Q: What does ML-HSE06 with spin–orbit coupling give for the InAs<sub>0.9375</sub>P<sub>0.0625</sub>/In<sub>0.5</sub>Al<sub>0.25</sub>Ga<sub>0.25</sub>As interface (substrate: InP(001)) (remark: this method failed a lab check)?
A: The barrier height for electrons going from the first layer to the second layer is 0.39 eV.

Q: What does ML-r2SCAN with HSE06's shift give for amorphous Sb<sub>25</sub>Ge<sub>20</sub>Te<sub>55</sub> (remark: a learned potential made the glass; this method failed a lab check)?
A: The predicted E<sub>Tauc</sub> is 0.54 eV.